Estimated by a model fitted to DFT

ML-DFT-HSE06 predicts that Ag on Hf's site next to W on Hf's site in monoclinic HfO2 (P21/c) (remark: shallow levels aren't counted) has a charge-state transition level (+2/+1) referenced to the VBM of 0.46 eV.